Estimated by a model fitted to DFT

| formula | space group | case | functional | result |
|---|---|---|---|---|
| Si2N2O | - | 0 state of Zr(i), orthorhombic | surrogate HSE06 | long-range migration barrier 1 eV |
| ZrO2 | - | C interstitial with charge +2, tetragonal | estimated HSE06 | long-range migration barrier 1.23 eV |
| ZnSe | F-43m | Hf migration by the interstitial mechanism, zinc-blende, charge +4 | ML-estimated HSE06 | migration energy 1.77 eV |
| SiC | - | W_i with charge 0, 3C | surrogate r2SCAN | migration barrier 2.07 eV |
| GeO2 | P42/mnm | Cd migration by the interstitial mechanism, rutile, charge +2 | ML-estimated r2SCAN | long-range migration barrier 0.25 eV |
| wurtzite GaN | - | interstitial O atoms, q = -2 | ML-r2SCAN | energy barrier for diffusion (excluding formation) 1.6 eV |
| HfO2 | Pca21 | +1 state of N_O–V_O pair, polar orthorhombic | ML-predicted r2SCAN | hopping barrier for long-range diffusion 1.24 eV |
| BeO | P63mc | Nb migration by the vacancy mechanism, wurtzite, on Be's site, paired with a vacancy of Be, charge -2 | ML-r2SCAN | migration barrier 2.34 eV |
| CdTe | F-43m | interstitial Ti diffusion, zinc-blende, charge +1 | surrogate r2SCAN | migration barrier 0.76 eV |
| GaP (gallium monophosphide) | - | interstitial vanadium diffusion, q = +2 | ML-estimated r²SCAN | migration barrier 1.45 eV |
| β-Ga2O3 | - | diffusing Te interstitials with charge +2 | ML-predicted r2SCAN | diffusion barrier 0.67 eV |
| hexagonal La2O3 | - | C in interstitial configuration [+2] | surrogate HSE06 | migration barrier 1.42 eV |
| Au | Fm-3m | Mo migration by the vacancy mechanism, fcc, on Au's site, paired with a vacancy of Au | ML-predicted r2SCAN | kinetic barrier to long-range diffusion 1.1 eV |
| BAs | - | 0 state of Pt in interstitial configuration, zinc-blende | estimated HSE06 | activation energy for migration 1.22 eV |
| α-Al2O3 | - | interstitial Cr, q = +2 | surrogate r2SCAN | migration enthalpy 3.8 eV |
| Sc2O3 | Ia-3 | Sb_i [-1], bixbyite | ML-r2SCAN | energy barrier for diffusion (excluding formation) 1.37 eV |
| garnet Y3Al5O12 | - | 0 state of C interstitial | ML-predicted r2SCAN | migration barrier 1.7 eV |
| bulk 2H-WS2 | - | +2 state of Pd on interstitial sites | ML-estimated r2SCAN | migration energy 1.04 eV |
| zinc-blende ZnTe | - | Al in interstitial configuration in charge state +3 | estimated HSE06 | migration barrier 1.17 eV |
| InP | F-43m | Cl hopping via vacancies, zinc-blende, on P's site, paired with a vacancy of P, charge +3 | ML-estimated r2SCAN | long-range migration barrier 2.1 eV |
| TiSi2 | - | Pt on Si moving with a neighbouring V_Si, C54 | ML-estimated r2SCAN | rate-limiting migration barrier 1.36 eV |